# Properties predicted by machine learning (not first-principles results)

[ML-r²SCAN+U] triclinic CuReNiAsO₈ (P1̄): hole mass = 8 m_e
[ML-r²SCAN] tetragonal La₈Rh₅Cu (I4̄): predicted band gap = 0.0 eV
[ML-r²SCAN] cubic ErPd₃Se₄ (Pm3̄n): resistivity at 300 K = 116 μΩ cm
[ML-PBEsol] MnFe4Co6Si (C2/m), (001) surface: surface energy = 2.9 J/m²